1. RbLaAg2Sb2 (space group P-3m1): ML-DFT-HSE06 predicted band gap 0.43 eV
2. SrCaLa4O4 (space group I41/amd, no. 141): ML-DFT-HSE06 predicted band gap 0.00 eV
3. LaSmSi2O7 (space group C2/m, no. 12): ML-evGW0 (remark: 4f levels left out) predicted band gap 8.04 eV
4. Ba4Ca2Si3O9(OsN2)3 (space group C2/c): ML-PBE0 predicted band gap 2.66 eV